Estimates, from a fitted model

The ML-estimated energy gap of Sm₄Se₃O₃.₉₆Pt₀.₀₄ is 1.9 eV at ambient temperature.
The ML-estimated energy gap of SnSbSe₃ is 0.78 eV at ambient temperature.
The ML-estimated mean atomic volume of HfSiCu is 15.16 Å³ at ambient temperature.
The ML-estimated heat conductivity of P₆Zn₃S₄O₂₄ is 2.01 W/(m K) at ambient temperature.